Surrogate-model predictions

* Li2CO3(001)–Pt(111) interface: surrogate r2SCAN+rVV10 (remark: this method failed a lab check: a work of adhesion's change between two substrates) work of interfacial separation per unit area 0.55 J/m2
* P63/mmc Zn(0001) on Fm-3m ZrB12(100): surrogate r2SCAN+rVV10 interface separation energy 1.97 J/m2
* TiSi2(111) (Fddd)/VTc(111): surrogate r2SCAN+rVV10 interface separation energy 5.03 J/m2
* MgO(110)–Cu(111) interface: surrogate r2SCAN+rVV10 (remark: this method failed a lab check: a work of adhesion's change between two substrates) work of interfacial separation per unit area 1.59 J/m2
* R-3m LiCoO2(0001) on Pnma BaBr2(100): surrogate r2SCAN+rVV10 interface separation energy 0.4 J/m2
* VTc(111)/RuAl(100): surrogate r2SCAN+rVV10 interface separation energy 5.97 J/m2
* GeAsSe(001)/CdO(100): surrogate r2SCAN+rVV10 interface separation energy 0.4 J/m2
* ScPdSb(110)/LiO(10-12): surrogate r2SCAN+rVV10 interface separation energy 3.64 J/m2
* Hf5Te4(110)/AuI(001): surrogate r2SCAN+rVV10 (remark: this method failed a lab check: work of separation) interface separation energy 0.43 J/m2
* Co2AlSi2(0001)/Rh(110): surrogate r2SCAN+rVV10 interface separation energy 4.78 J/m2
* CuMnAs(001)/Ni3Sn4(100): surrogate r2SCAN+rVV10 interface separation energy 2.86 J/m2
* InSe(0001) (P-6m2)/BaCu2S2(100): surrogate r2SCAN+rVV10 interface separation energy 0.54 J/m2
* Si-ended Ti3SiC2(0001)–Y(0001) interface: surrogate r2SCAN+rVV10 (remark: this method has passed no lab check, and failed one on pairs that react) work of interfacial separation per unit area 3.82 J/m2
* Im-3m Na(110) on Pm-3m LaSn3(100): surrogate r2SCAN+rVV10 interface separation energy 1.11 J/m2
* Sn(100)/SrSi6N8(110): surrogate r2SCAN+rVV10 (remark: this method failed a lab check: work of separation) interface separation energy 1.54 J/m2
* I41/amd BaCu2O2(001) on P4/nmm BiOBr(001): surrogate r2SCAN+rVV10 interface separation energy 0.58 J/m2